Crystal	Space group	Method	Remark	Result
cubic ZrO₂(111)/Mo₅Si₃(101)	-	ML-r2SCAN+rVV10	this method failed a lab check	work of separation per unit area 1.9 J m-2
YAg₄Al₂	C2/m, #12	ML-DFT (r2SCAN)	-	modulus of rigidity 35 GPa